Estimates only: a machine-learned model predicted what each named method would give, and no value below is a calculation or measurement. Some random noise has been added.

The ML-HSE06 functional places the total binding energy (neutral cluster relative to all its separate neutral parts, positive if bound) for a vacant site bordered by one Al and three In in substitutional positions in silicon at 6.10 eV.
ML-r2SCAN | an extra W atom between lattice sites at the interface between Os and Si(110) (remark: an idealized interface) | segregation energy (best interface site versus semiconductor bulk, negative values favour pile-up) | about -2.1 eV
Question: For the Na_i defect as a nearest neighbour of Ta at an interstitial site in SiGe, ordered as zinc blende (the real alloy is random), what is the complex binding energy (sum of the two neutral formation energies minus that of the neutral pair) in ML-HSE06? Answer: 0.8 eV.
With the ML-HSE06 functional, the pairing energy (isolated neutral defects minus neutral pair, positive if bound) for a single Pt atom replacing Ge in the first coordination shell of Nb substituting for Ge in SiGe (F-43m) works out to about 1.6 eV.
[ML-r2SCAN+rVV10] The relaxed adhesion energy (work per area to split the interface, minimized over which surface keeps the impurity) for Cr(110) deposited over Al at a dose of 3.7e14 cm^-2 on scheelite-type PbWO4(101) (remark: this method failed a lab check: a work of adhesion's change between two substrates) is 1.8 J/m².
ML-HSE06 predicts the neutral-pair binding energy (positive when the pair is more stable than its separate neutral parts) for a defect pair in polar orthorhombic HfO2 with Br occupying one O site next to one F atom in place of a host O atom to be 0.5 eV.
